{"compound": "junction between Hg0.1875Zn0.625Cd0.1875S0.4375Se0.5625 and AlGaSb (43.75% Al) on AlAs0.4375P0.5625(001)", "method": "ML-HSE06 with spin–orbit coupling", "remark": "this method failed a lab check", "valence band step from Al0.4375Ga0.5625Sb to Hg0.1875Zn0.625Cd0.1875S0.4375Se0.5625 [eV]": -1.81}
{"compound": "BaO2", "space_group": "#15", "system": "point defect Cl(O)", "method": "ML-r2SCAN with HSE06 band edges", "remark": "further charges may be stable", "charge-state transition level (+1/0) referenced to the VBM [eV]": 1.48}
{"compound": "a-Fe56Sr16Y28", "method": "ML-r2SCAN", "remark": "a learned potential made the glass", "formation energy [eV per atom]": 0.19}
{"compound": "Be2Fe3Co10Pt6", "space_group": "#12", "method": "ML-r2SCAN", "formation energy per atom [eV per atom]": -0.19}
{"compound": "junction between GaAs0.1875P0.25Sb0.5625 and Al0.375Ga0.625As0.75P0.25 on AlAs(001)", "method": "ML-HSE06 with spin–orbit coupling", "remark": "this method failed a lab check", "valence band step from Al0.375Ga0.625As0.75P0.25 to GaAs0.1875P0.25Sb0.5625 [eV]": 0.89}
{"compound": "non-crystalline As6Se41Si53", "method": "ML-r2SCAN+rVV10", "remark": "a learned potential made the glass", "elastic modulus [GPa]": 37.3}
{"compound": "La2MnScSe5", "space_group": "#8", "method": "ML-r2SCAN", "incompressibility [GPa]": 61}
{"compound": "PdS", "space_group": "P42/m", "system": "P on S's site", "method": "ML-HSE06", "remark": "further charges may be stable", "charge-state transition level (+1/0) referenced to the VBM [eV]": 0.54}